Surrogate-model predictions

At the surrogate hybrid DFT (HSE06) level, the strontium–rhenium complex ($\mathrm{Sr_{Ga}}$–$\mathrm{Re_{Ga}}$) in hexagonal GaN shows a binding energy (positive if they attract) (between neutral defects) of 2.64 eV.